formula; space group; system; method; remark; result
monoclinic Cu2 H3 O10 Rb1 Se2; C2/m, #12; -; ML-DFT-r2SCAN; -; static dielectric constant 7.5
rhombohedral O6 Pt2 Rb3; R-3, #148; -; ML-DFT-r2SCAN; -; predicted band gap 0.00 eV
monoclinic K1 O4 Rb2 U1; C2/m, #12; -; ML-DFT-r2SCAN; -; electronic permittivity 3.40
monoclinic La5 O11; Cm, #8; -; ML-DFT-HSE06; -; electronic permittivity 4.05
tetragonal Al1 At4 Cu1; I-4, #82; -; ML-r²SCAN and r²SCAN+rVV10; -; static dielectric constant 6.54
tetragonal Ga1 Li3 P2; I-42d, #122; -; ML-DFT-r2SCAN; -; electronic permittivity by r2SCAN 7.68
amorphous As38Ge31Se31; -; -; ML-r²SCAN+rVV10; a learned potential made the glass; density 4.73 g/cm³
1L-SnSe2/Ca2N interface; -; -; ML-r²SCAN+rVV10; -; unrelaxed work of separation 2.68 J/m²
tetragonal Ag1 In1 Te4 Zr1; P4_122, #91; -; ML-DFT-HSE06; -; electronic permittivity 11.7
monoclinic Ca2 Se7 Te1 Zn6(1 1 0) surface; C2/c, #15; from the bulk band edges; ML-DFT-r2SCAN; -; ionization potential 5.59 eV
Al0.48Hf0.36Si0.16O1.03N0.49 glass; -; -; ML-DFT-r2SCAN; a learned potential made the glass; static dielectric constant 13.1
orthorhombic Rh1 Sc3 Zn2; Cmmm, #65; -; ML-DFT-r2SCAN; -; formation energy -0.61 eV per atom
monoclinic Ag1 Au1 O4 Sr2; C2/m, #12; -; ML-DFT-r2SCAN; -; formation energy -1.69 eV per atom
tetragonal Mg4 S1 Se3(1 0 1) surface; I-42m, #121; from the bulk band edges; ML-DFT-HSE06; -; ionization potential 6.87 eV
MgSnO3; R3c; Mg migration by the interstitial mechanism, charge: 2, path: the easiest; ML-r²SCAN on a learned potential's paths; -; migration barrier 2.32 eV
tetragonal B18 Ga2 Gd4 Y5; P4/nmm, #129; -; ML-DFT (LDA); -; formation energy -0.66 eV per atom
cubic Hf1 Sb1; Fm-3m, #225; -; ML-DFT-r2SCAN; -; formation energy -0.39 eV per atom
orthorhombic Fe1 Sn2 Zr1; Pmma, #51; -; ML-DFT-r2SCAN; -; resistivity at 300 K 60 μΩ cm
(Y2O3)0.679(Ga2O3)0.208(ZrO2)0.113 glass; -; -; ML-DFT-r2SCAN; a learned potential made the glass; static dielectric constant 17.5
Sc2O3–Ga2O3 glass (54 mol% Sc2O3, 46 mol% Ga2O3); -; -; an ML model of a learned potential; -; density 4.11 g/cm³
orthorhombic TiGe2 (010)/cubic ZnSe (100); -; -; ML-r²SCAN+rVV10 with HSE06 band edges; this method failed a lab check; electron barrier 1.20 eV
ScZr9Al2; C222; (110) surface; ML-DFT-r2SCAN; -; surface energy 1.81 J/m²
trigonal C6 N2 Nb4 Sn8 Ta3 V9; P3m1, #156; -; ML-DFT-r2SCAN; -; bulk modulus 158 GPa
orthorhombic Hf2 Pt1 Si6; Cmmm, #65; -; ML-DFT-r2SCAN; -; resistivity at 300 K 25.2 μΩ cm
monoclinic O8 Rb1 Sb1 Ta2(0 1 0) surface; P2/c, #13; from the bulk band edges; ML-DFT-r2SCAN; -; ionization potential 6.01 eV
orthorhombic Pt3 Si4 Zr2; Cmm2, #35; -; ML-DFT-r2SCAN; -; bulk modulus 183 GPa
ZnSe (110) contacted by ZrPd3; -; -; ML-DFT-r2SCAN; -; interface energy 1.07 J/m²
cubic Ca4 Hg3 Ni2 Se9; I-43m, #217; -; ML-DFT-HSE06; -; predicted band gap 1.74 eV
amorphous Ga20As8Si5S48Se19; -; -; an ML model of a learned potential; -; density 3.22 g/cm³
triclinic Ag2 K1 S3 Sb1(0 1 0) surface; P-1, #2; -; ML-r²SCAN+rVV10; -; surface energy 0.39 J/m²
Ga2GeSe; I-42d; Sb on Ge's site; ML-DFT-HSE06; further charges may be stable; transition level above valence band (0/-1) 1.47 eV
cubic Sn; Fd-3m, #227; dilute Al solute; ML-DFT-r2SCAN; -; heat of solution from its element 0.39 eV